# Predictions of a model fitted to DFT for known or invented materials (not simulated directly)

| formula | space group | system | method | remark | result |
|---|---|---|---|---|---|
| BaTa6O16 | Amm2 | neutral O vacancy, O-rich | ML-DFT (r2SCAN) | - | ΔE_f 5.22 eV |
| silicon-arsenic-selenium glass (15 at.% Si, 6 at.% As and 79 at.% Se) | - | - | ML-r2SCAN+D3 | a learned potential made the glass | energy of formation -0.15 eV/atom |
| (101̄0)-oriented PbSi₁₁C₁₂ surface | P31m | - | ML-DFT (r2SCAN) | - | surface energy γ 2.62 J/m^2 |
| MgBe₃Te₄ | I4̄2m | - | ML-HSE06 with spin-orbit coupling | - | estimated E_g 2.53 eV |
| KTi₃Si₂O(PO₄)₆ | P3̄1c | - | ML-r2SCAN+U | - | intraband plasma frequency 0.41 eV |
| amorphous Sr1O0.73N0.18 on GaN | - | - | ML-r2SCAN with hybrid band edges | a learned potential made the glass; this method failed a lab check | conduction-edge offset (insulator relative to the semiconductor) 0.16 eV |
| chromium(II) orthosilicate | Fddd | - | ML-r2SCAN+U and HSE06 | - | static relative permittivity 8.5 |
| Al₅C₃N | P6₃/mmc | magnesium at an interstitial site (Mgᵢ), in the growth that favours it most | ML-r2SCAN with HSE06 band edges | further charges may be stable | defect formation energy E^f for a mid-gap Fermi level 2.15 eV |